Estimates from a network trained on simulations for possibly hypothetical materials

When Nb₆PtAl [Pm3̄] is calculated with ML-DFT-r2SCAN, the interband ε2 (3 eV) is 17.3.
We ran ML-DFT-r2SCAN on Pd5Al2Sn [I4/mmm] and found that its interband ε2 (3 eV) is 8.7.
We ran ML-DFT-r2SCAN on HfAu2Zn2 [P4/mbm] and found that its interband ε2 (3 eV) is 12.8.
We ran ML-DFT-r2SCAN on Hf₂MnFe₂Bi₄P [C2/m] and found that its interband ε2 (3 eV) is 17.6.
We ran ML-DFT-r2SCAN on Ba2PdCu3Sn4 [P-4m2] and found that its interband ε2 (3 eV) is 9.5.
When Nb₂PaW₃O₁₂ [R3̄m] is calculated with ML-DFT-r2SCAN, the interband ε2 (3 eV) is 1.85.
When Mg₃₂Ga₄₀Sn₇Ge [P4/mmm] is calculated with ML-DFT-r2SCAN, the interband ε2 (3 eV) is 10.1.
We ran ML-DFT-r2SCAN on CoGaTe [Pmn2₁] and found that its interband ε2 (3 eV) is 17.9.
When V₃Mo₈ [C2/m] is calculated with ML-DFT-r2SCAN, the interband ε2 (3 eV) is 23.7.
We ran ML-DFT-r2SCAN on LaRuIn₅ [P4/mmm] and found that its interband ε2 (3 eV) is 13.5.
We ran ML-DFT-r2SCAN on Hf₂Pd₈Sb [C2/m] and found that its interband ε2 (3 eV) is 16.1.
When Co₉AuSc₂ [P4/mmm] is calculated with ML-DFT-r2SCAN, the interband ε2 (3 eV) is 15.2.
We ran ML-DFT-r2SCAN on Sm₂RuOs₃ [P6₃/mmc] and found that its interband ε2 (3 eV) is 19.4.
When Ca₃Ta₂Au [P4/mmm] is calculated with ML-DFT-r2SCAN, the interband ε2 (3 eV) is 7.12.
We ran ML-DFT-r2SCAN on BaMgPdGa [Ima2] and found that its interband ε2 (3 eV) is 7.9.
When Na₄B₅C₅ [Ima2] is calculated with ML-DFT-r2SCAN, the interband ε2 (3 eV) is 1.34.
When TiNi₁₂ [I4/mmm] is calculated with ML-DFT-r2SCAN, the interband ε2 (3 eV) is 14.5.
When Ba₃Zn₉In₂ [Immm] is calculated with ML-DFT-r2SCAN, the interband ε2 (3 eV) is 10.8.
When La3Ni2Zr2Si4 [Immm] is calculated with ML-DFT-r2SCAN, the interband ε2 (3 eV) is 12.6.
We ran ML-DFT-r2SCAN on Ba12Zr6V4Te2Pt2O19 [R-3m] and found that its interband ε2 (3 eV) is 4.06.
We ran ML-DFT-r2SCAN on Y₃PdSi₃ [C2/m] and found that its interband ε2 (3 eV) is 12.7.
We ran ML-DFT-r2SCAN on RbZr₆AgAs₆O₂ [F4̄3m] and found that its interband ε2 (3 eV) is 11.5.
We ran ML-DFT-r2SCAN on MgCaIn [F-43m] and found that its interband ε2 (3 eV) is 10.3.
We ran ML-DFT-r2SCAN on BaPdSi [P2₁3] and found that its interband ε2 (3 eV) is 10.0.